Estimates for ideal, clean interfaces

estimated r2SCAN+rVV10 gives a tetragonal WSi2(001)/rhombohedral TlBiTe2(10-14) stack (remark: this method failed a lab check: work of separation) a separation work of 1.37 J m-2.

estimated r2SCAN+rVV10 predicts that a cubic PaAs(100)/cubic Cu3VSe4(100) stack (remark: this method failed a lab check: work of separation) has a separation work of 1.13 J m-2.

estimated r2SCAN+rVV10 gives a tetragonal Sn(110)/tetragonal ZrH2(101) stack a separation work of 1.54 J m-2.

estimated r2SCAN+rVV10 gives a tetragonal ZrO2(001)/monoclinic ZnAs2(100) stack a separation work of 0.45 J m-2.